The numbers that follow are not calculations or measurements: all are machine-learned estimates of what the specified method would give. Some random noise has been added.

Density functional theory with ML-estimated DFT (r2SCAN) puts the relaxed work of adhesion for Pd(111) bonded to KTaO₃(110) with 5.9 atoms/nm² of O in between (remark: not checked against measurements) at 0.6 J/m².
For β-gallia-type Ga₂O₃(010) coated with Cu(111), with 13.8 atoms/nm² of S at the boundary (remark: not checked against measurements), the impurity-modified work of separation expected from ML-estimated DFT (r2SCAN) is about 0.4 J/m².
When CuPd(110) on YF₃(001) with O at 2.3 atoms per nm² where the two meet (remark: not checked against measurements) is treated with ML-estimated DFT (r2SCAN), the relaxed work of adhesion is about 0.7 J/m².
The relaxed film-substrate work of separation for TiN(001) bonded to RuSi(110) with 7.4e14 atoms/cm² of N in between (remark: this method has passed no lab check, and failed one on pairs that react), according to ML-estimated r2SCAN+rVV10, is 2.04 J/m².
In the ML-estimated r2SCAN+rVV10 description of a layer of Ag(111) on a substrate of TeO₂(101) with an amount of Cl equivalent to 0.75 ML sandwiched between them (remark: this method failed a lab check: a work of adhesion's change between two substrates), the work of separation (relaxed, with the impurity staying on whichever surface gives the lower energy) is 0.5 J/m².
System: an interface holding 10.5 atoms of N per square nanometre between Zn(0001) and rutile-type TiO₂(110) (remark: not checked against measurements); functional: ML-estimated DFT (r2SCAN); work of separation (relaxed separated slabs minus the joined interface, per unit area, with the impurity on its preferred side): about 0.4 J/m².
In the ML-estimated r2SCAN+rVV10 description of an interface holding Cl at a dose of 8.9e14 cm^-2 between Mo(110) and tetragonal zirconia-type ZrO₂(001) (remark: this method failed a lab check: a work of adhesion's change between two substrates), the relaxed work of adhesion is 0.43 J/m².
What does ML-estimated DFT (r2SCAN) give for the relaxed adhesion energy (work per area to split the interface, minimized over which surface keeps the impurity) of the Ir(001)/ReO₃(110) interface with 9.3e14 atoms/cm² of H (remark: not checked against measurements)? about 0.15 J/m².
The ML-estimated r2SCAN+rVV10 number for the relaxed work of adhesion of the Ca(001)/ScB₂(10-11) interface after the addition of a sheet density of 2.4e14 B atoms per cm² (remark: this method has passed no lab check, and failed one on pairs that react) is 1.8 J/m².
Next is Rh(001) on tetragonal zirconia-type HfO₂(101) with C at a coverage of 1/2 ML between them (remark: this method failed a lab check: a work of adhesion's change between two substrates), where ML-estimated r2SCAN+rVV10 puts the work of separation after relaxation at 1.2 J/m².
In this work, the relaxed work of separation (impurity left on the energetically preferred surface) for ThO₂(110) coated with Ga(010), with N at a coverage of 0.25 ML at the boundary (remark: this method failed a lab check: a work of adhesion's change between two substrates) at the ML-estimated r2SCAN+rVV10 level is 1.09 J/m².
